Within ML-r²SCAN, cubic Ir3S4 (space group No. 227) is found to have a vibrational contribution to the free energy at 100 K of 45.2 meV atom⁻¹. Within ML-r²SCAN, orthorhombic copper monotelluride (space group No. 63) is found to have a vibrational contribution to the free energy at 100 K of 12.3 meV atom⁻¹. orthorhombic ScLaSrO4 (space group No. 36) was studied in ML-r²SCAN, where its vibrational contribution to the free energy at 100 K equals 50.8 meV atom⁻¹. Within ML-r²SCAN+U+rVV10, trigonal V8Rb7Cs3Ge7Br49 (space group No. 149) is found to have a vibrational contribution to the free energy at 100 K of 10.5 meV atom⁻¹. Within ML-r²SCAN, CaMg2Sb2 (space group P-3m1) is found to have a vibrational contribution to the free energy at 100 K of 24.4 meV atom⁻¹. triclinic rhenium(VII) oxide (space group No. 2) was studied in ML-r²SCAN+rVV10, where its vibrational contribution to the free energy at 100 K equals 75.2 meV atom⁻¹. triclinic lithium pyrophosphate (space group No. 2) was studied in ML-r²SCAN, where its vibrational contribution to the free energy at 100 K equals 93.8 meV atom⁻¹. trigonal ZrGa2Ba3O8 (space group No. 164) was studied in ML-r²SCAN, where its vibrational contribution to the free energy at 100 K equals 51.2 meV atom⁻¹. tetragonal PtIn4Mn2Hf2Y (space group No. 139) was studied in ML-r²SCAN, where its vibrational contribution to the free energy at 100 K equals 16.3 meV atom⁻¹. Ra4Mn3O7(BO3) (space group P21/m) was studied in ML-r²SCAN+U, where its vibrational contribution to the free energy at 100 K equals 57.8 meV atom⁻¹. tetragonal Pt2SrS4 (space group No. 121) was studied in ML-r²SCAN, where its vibrational contribution to the free energy at 100 K equals 33.0 meV atom⁻¹. Within ML-r²SCAN, Zn2Se3O8 (space group C2/c) is found to have a vibrational contribution to the free energy at 100 K of 62.2 meV atom⁻¹. MgCo2O4 (space group Imma) was studied in ML-r²SCAN, where its vibrational contribution to the free energy at 100 K equals 81.5 meV atom⁻¹. Within ML-r²SCAN+U, VGa3Ni15Ge2O25 (space group P-31m) is found to have a vibrational contribution to the free energy at 100 K of 66.4 meV atom⁻¹. Within ML-r²SCAN+rVV10, HfV2O6F2 (space group I4/mcm) is found to have a vibrational contribution to the free energy at 100 K of 70.4 meV atom⁻¹. Within ML-r²SCAN+rVV10, tetragonal Cd3Mg9Te4Se8 (space group No. 82) is found to have a vibrational contribution to the free energy at 100 K of 24.1 meV atom⁻¹. Within ML-r²SCAN, cubic SrTa3 (space group No. 223) is found to have a vibrational contribution to the free energy at 100 K of 15.1 meV atom⁻¹. Within ML-r²SCAN, cubic RhGdSb (space group No. 216) is found to have a vibrational contribution to the free energy at 100 K of 15.1 meV atom⁻¹. cubic Ti2AgS4 (space group No. 227) was studied in ML-r²SCAN, where its vibrational contribution to the free energy at 100 K equals 35.1 meV atom⁻¹. monoclinic sodium peroxide (space group No. 12) was studied in ML-r²SCAN, where its vibrational contribution to the free energy at 100 K equals 52.1 meV atom⁻¹. Within ML-r²SCAN, orthorhombic AgNd4LiO8 (space group No. 65) is found to have a vibrational contribution to the free energy at 100 K of 53.2 meV atom⁻¹. Within ML-r²SCAN, tetragonal Au3Mg4Ge (space group No. 123) is found to have a vibrational contribution to the free energy at 100 K of 19.8 meV atom⁻¹. LaSc2In9 (space group Fm-3m) was studied in ML-r²SCAN, where its vibrational contribution to the free energy at 100 K equals 10.6 meV atom⁻¹. monoclinic Ni3Ta2HfGe3 (space group No. 5) was studied in ML-r²SCAN, where its vibrational contribution to the free energy at 100 K equals 31.6 meV atom⁻¹.